According to ML-r2SCAN+rVV10, Mo–H glass (91 at.% Mo and 9 at.% H, 3.468 g/cc) (remark: a learned potential made the glass) has a Young's modulus of elasticity of 399 GPa.

According to ML-r2SCAN+rVV10, amorphous In80La20 oxide (remark: a learned potential made the glass) has a Young's modulus of elasticity of 98 GPa.